Estimated by a model fitted to DFT

ML-predicted r²SCAN+rVV10 gives P63/mmc Ti2GaN(0001) on Fm-3m KF(100) (remark: this method failed a lab check: work of separation) a work of separation W$_{sep}$ of 0.34 J/m².
ML-predicted r²SCAN+rVV10 predicts that Nb$_{5}$Se$_{4}$(110) [I4/m] on top of CdS(10$\bar{1}$0) [P6$_{3}$mc] (remark: this method failed a lab check: work of separation) has a work of separation W$_{sep}$ of 0.95 J/m².
ML-predicted r²SCAN+rVV10 gives Ta(110) [Im$\bar{3}$m] on top of SrH$_{2}$(100) [Pnma] (remark: this method failed a lab check: work of separation) a work of separation W$_{sep}$ of 1.8 J/m².
ML-predicted r²SCAN+rVV10 gives Ti(0001) in contact with anti-CdI2-structured Nb$_{2}$C(01$\bar{1}$1) (remark: this method has passed no lab check, and failed one on pairs that react) a work of separation W$_{sep}$ of 4.32 J/m².
ML-predicted r²SCAN+rVV10 predicts that Mo$_{2}$B(101) [I4/mcm] on top of YGe(111) [Cmcm] has a work of separation W$_{sep}$ of 3.21 J/m².
ML-predicted r²SCAN+rVV10 gives Ni$_{3}$C(01$\bar{1}$2) [R$\bar{3}$c] on top of TaB(001) [Cmcm] a work of separation W$_{sep}$ of 5.73 J/m².
ML-predicted r²SCAN+rVV10 gives Ir(100) [Fm$\bar{3}$m] on top of Os(0001) [P6$_{3}$/mmc] a work of separation W$_{sep}$ of 6.1 J/m².
ML-predicted r²SCAN+rVV10 predicts that Ta$_{3}$Al$_{2}$C(110) [P4$_{1}$32] on top of Au(110) [Fm$\bar{3}$m] has a work of separation W$_{sep}$ of 4.04 J/m².